Output of a DFT surrogate for known or invented materials (not first-principles results).

We ran ML-HSE06 + SOC on the Ga0.125Al0.875Sb/MgS0.3125Se0.4375Te0.25 interface on a (110) InP substrate (remark: this method failed a lab check) and found that its barrier height for holes going from Al0.875Ga0.125Sb to MgS0.3125Se0.4375Te0.25 is 2.0 eV.
When the In0.125Ga0.875As0.8125P0.1875/AlAs interface on a (110) Si0.625Ge0.375 substrate is calculated with ML-HSE06 + SOC (remark: this method failed a lab check), the barrier height for holes going from In0.125Ga0.875As0.8125P0.1875 to AlAs is 0.6 eV.
When the Al0.0625Ga0.9375As0.125Sb0.875/In0.625Al0.1875Ga0.1875As interface on a (001) InP substrate is calculated with ML-HSE06 + SOC (remark: this method failed a lab check), the barrier height for holes going from Al0.0625Ga0.9375As0.125Sb0.875 to In0.625Al0.1875Ga0.1875As is 0.8 eV.
When the AlSb0.3125As0.6875/In0.625Al0.375As0.875Sb0.125 interface on a (001) CdTe substrate is calculated with ML-HSE06 + SOC (remark: this method failed a lab check), the barrier height for holes going from AlAs0.6875Sb0.3125 to In0.625Al0.375As0.875Sb0.125 is 0.0 eV.
When the In0.125Ga0.875As0.5P0.5/MgS interface on a (001) GaAs substrate is calculated with ML-HSE06 + SOC (remark: this method failed a lab check), the barrier height for holes going from In0.125Ga0.875As0.5P0.5 to MgS is 2.3 eV.
We ran ML-HSE06 + SOC on Hg0.1875Mg0.8125S/In0.6875Al0.125Ga0.1875As on Hg0.125Mg0.875S(001) (remark: this method failed a lab check) and found that its barrier height for holes going from Hg0.1875Mg0.8125S to In0.6875Al0.125Ga0.1875As is -2.0 eV.
When the In0.375Ga0.625P0.5Sb0.5/In0.25Al0.375Ga0.375As interface on a (001) InAs substrate is calculated with ML-HSE06 + SOC (remark: this method failed a lab check), the barrier height for holes going from In0.375Ga0.625P0.5Sb0.5 to In0.25Al0.375Ga0.375As is 0.2 eV.
When the Ge0.125Si0.875/ZnTe0.3125Se0.6875 interface on a (001) Si0.75Ge0.25 substrate is calculated with ML-HSE06 + SOC (remark: this method failed a lab check), the barrier height for holes going from Si0.875Ge0.125 to ZnSe0.6875Te0.3125 is 0.1 eV.
When the CdTe0.875S0.125/AlSb interface on a (001) CdSe0.625Te0.375 substrate is calculated with ML-HSE06 + SOC (remark: this method failed a lab check), the barrier height for holes going from CdS0.125Te0.875 to AlSb is -0.4 eV.
We ran ML-HSE06 + SOC on the GaSb0.375As0.625/In0.25Al0.75As0.5Sb0.5 interface on a (001) InP substrate (remark: this method failed a lab check) and found that its barrier height for holes going from GaAs0.625Sb0.375 to In0.25Al0.75As0.5Sb0.5 is 0.2 eV.
When the Cd0.9375Zn0.0625Se/Zn0.125Cd0.5625Mg0.3125Se interface on a (110) GaAs substrate is calculated with ML-HSE06 + SOC (remark: this method failed a lab check), the barrier height for holes going from Zn0.0625Cd0.9375Se to Zn0.125Cd0.5625Mg0.3125Se is 0.3 eV.
We ran ML-HSE06 + SOC on the AlAs/InP interface on a (001) Al0.6875Ga0.3125As substrate (remark: this method failed a lab check) and found that its barrier height for holes going from AlAs to InP is -0.3 eV.